Output of a DFT surrogate (not simulated directly)

Within ML-RPBE, the (102) surface of HfMoY2Sn2 [Pmc21] is found to have a ΔE_N (RPBE) of -2.21 eV.

The (010) face of Y5RuAg2 [Pbam] was studied in an ML model of the study of adsorption in HSE06+D4 (starting from r2SCAN's structures), where its energy of adsorption of hydrogen from D4-corrected HSE06 equals -1.13 eV.

Within ML-RPBE, the (110) face of LaPd2S [Fm-3m] is found to have a RPBE adsorption energy of OH of -0.71 eV.

Within ML-r2SCAN, the (110) surface of LiRhS2 [P4/n] is found to have a hydrogen adsorption energy calculated with the r²SCAN functional of -0.07 eV.

Within ML-r2SCAN, the (001) face of CaScGe2 [Amm2] is found to have an oxygen adsorption energy calculated with the r²SCAN functional of -1.62 eV.

Within ML-RPBE, the (0001) surface of Ba3Ca2BiIrN4 [R-3m] is found to have a RPBE adsorption energy of CO of -0.88 eV.

Within ML-RPBE, the (0001) face of MnPt4Sb4Te [P3m1] is found to have a ΔE_H (RPBE) of 0.26 eV.

The (110) face of pyrochlore Sm2Ti2O7 was studied in ML-RPBE, where its ΔE_N (RPBE) equals 2.22 eV.

Within ML-RPBE, the (112) face of Zn5Ni10GeB4Te [Immm] is found to have a ΔE_H (RPBE) of -0.32 eV.

Within an ML model of the study of adsorption in HSE06+D4 (starting from r2SCAN's structures), the (001) surface of WO3 [P212121] is found to have an energy of adsorption of hydrogen from D4-corrected HSE06 of -0.83 eV.

The (001) face of TmNiSn [Pnma] was studied in ML-RPBE, where its ΔE_O (RPBE) equals -2.08 eV.

The (001) surface of YPd4P6Au2 [Immm] was studied in ML-RPBE, where its ΔE_H (RPBE) equals -0.09 eV.

Within ML-RPBE, the (111) face of Sc3In6Sb2IrO3 [Pm-3m] is found to have a ΔE_Cl (RPBE) of -1.36 eV.

The (001) face of SrY2Al2Ge2Te3 [Cm] was studied in ML-RPBE, where its RPBE adsorption energy of OH equals -0.40 eV.

The (001) face of TiCo2P2 [I4/mmm] was studied in an ML model of the study of adsorption in HSE06+D4 (starting from r2SCAN's structures), where its energy of adsorption of hydrogen from D4-corrected HSE06 equals -0.38 eV.

Within ML-RPBE, the (010) face of ThAgAl2 [Cmcm] is found to have a ΔE_H (RPBE) of -0.22 eV.

The (100) face of Al2CO [Fd-3m] was studied in ML-RPBE, where its ΔE_N (RPBE) equals 0.29 eV.

The (100) face of HgTe [Pnma] was studied in ML-r2SCAN, where its hydrogen adsorption energy calculated with the r²SCAN functional equals 1.01 eV.

Within an ML model of the study of adsorption in HSE06+D4 (starting from r2SCAN's structures), the (-132) face of Ca3Zr3P4N2 [P1] is found to have a CO adsorption energy (HSE06+D4) of -1.25 eV.

The (001) surface of C14H20O6 [P-1] was studied in ML-r2SCAN, where its sulfur adsorption energy calculated with the r²SCAN functional equals 0.60 eV.

Within ML-r2SCAN, the (10-10) surface of SrZn2P2 [P-3m1] is found to have an oxygen adsorption energy calculated with the r²SCAN functional of -0.07 eV.

Within ML-RPBE, the (001) surface of K2Mn2F [I4/mmm] is found to have a ΔE_H (RPBE) of 0.05 eV.

Within ML-RPBE, the (01-12) face of Re4V6Se3 [R3m] is found to have a RPBE adsorption energy of CO of -1.91 eV.

Within ML-RPBE, the (11-20) surface of KTaCl6 [R-3] is found to have a ΔE_S (RPBE) of 1.30 eV.